Predictions of a model fitted to DFT for real and hypothetical materials (not simulated directly):

With ML-r²SCAN+rVV10, we obtain for CuBr2 [C2/m, no. 12] a c_v at 298 K of 0.323 J g⁻¹ K⁻¹.
With ML-r2SCAN, we obtain for YInS3 [Pnma] a c_v at 298 K of 0.382 J g⁻¹ K⁻¹.
With ML-r²SCAN+rVV10, we obtain for Mg2CdZn2Se5 [C2/m, no. 12] a c_v at 298 K of 0.342 J g⁻¹ K⁻¹.
With ML-r2SCAN, we obtain for SrTaF7 [P21/m, no. 11] a c_v at 298 K of 0.463 J g⁻¹ K⁻¹.
With ML-r²SCAN+U, we obtain for Mg2(FeO4)3 [P2/c, no. 13] a c_v at 298 K of 0.779 J g⁻¹ K⁻¹.
With ML-r2SCAN, we obtain for Sr8Mg4Zn3CdS8O8 [C2/c, no. 15] a c_v at 298 K of 0.473 J g⁻¹ K⁻¹.
Calculations on MnAlGaSe2S2 [P1, no. 1] with ML-r2SCAN yield a c_v at 298 K of 0.423 J g⁻¹ K⁻¹.
Calculations on Na2PdH6 [Fm-3m] with ML-r2SCAN yield a c_v at 298 K of 0.733 J g⁻¹ K⁻¹.
With ML-r²SCAN+rVV10, we obtain for Sn2SeS3 [C2/m, no. 12] a c_v at 298 K of 0.333 J g⁻¹ K⁻¹.
With ML-r2SCAN, we obtain for B13C3N12 [P-3m1, no. 164] a c_v at 298 K of 0.797 J g⁻¹ K⁻¹.
With ML-r2SCAN, we obtain for CuIrPtO2 [Fm-3m] a c_v at 298 K of 0.214 J g⁻¹ K⁻¹.
With ML-r²SCAN+rVV10, we obtain for Na4MoSe5 [P-1, no. 2] a c_v at 298 K of 0.408 J g⁻¹ K⁻¹.
With ML-r2SCAN, we obtain for HfVCuGe4 [I-4, no. 82] a c_v at 298 K of 0.281 J g⁻¹ K⁻¹.
With ML-r²SCAN+rVV10, we obtain for MnTeSe4 [P2/m, no. 10] a c_v at 298 K of 0.289 J g⁻¹ K⁻¹.
Calculations on BaAu2Se3S [P21/c] with ML-r2SCAN yield a c_v at 298 K of 0.207 J g⁻¹ K⁻¹.
Calculations on CaHgO2 [R-3m] with ML-r2SCAN yield a c_v at 298 K of 0.304 J g⁻¹ K⁻¹.
With ML-r²SCAN+U, we obtain for SrNi2(NbO4)2 [R-3, no. 148] a c_v at 298 K of 0.485 J g⁻¹ K⁻¹.
Calculations on Sr3SiGeO7 [P63mc, no. 186] with ML-r2SCAN yield a c_v at 298 K of 0.481 J g⁻¹ K⁻¹.
With ML-r2SCAN, we obtain for Rh7AlSi8 [P-1] a c_v at 298 K of 0.358 J g⁻¹ K⁻¹.
Calculations on LiCa3AsO6 [R-3c, no. 167] with ML-r2SCAN yield a c_v at 298 K of 0.718 J g⁻¹ K⁻¹.
Calculations on ZrMgGe [Pnma, no. 62] with ML-r2SCAN yield a c_v at 298 K of 0.367 J g⁻¹ K⁻¹.
Calculations on VGaCuNi [R-3m, no. 166] with ML-r2SCAN yield a c_v at 298 K of 0.381 J g⁻¹ K⁻¹.
Calculations on P8H24Cl4S2Hg [Cmc21, no. 36] with ML-r²SCAN+rVV10 yield a c_v at 298 K of 0.722 J g⁻¹ K⁻¹.
Calculations on Ag3GeSb3S4 [P-4] with ML-r²SCAN+rVV10 yield a c_v at 298 K of 0.291 J g⁻¹ K⁻¹.